Values estimated by a neural network for known or invented materials

Crystal, Theory, Interfacial energy γ [J/m²]
Ti2Pd3/BeTe (001) Schottky contact, ML-r²SCAN, 0.63
HfSi2/ZnO (10-10) Schottky contact, ML-r²SCAN, -1.88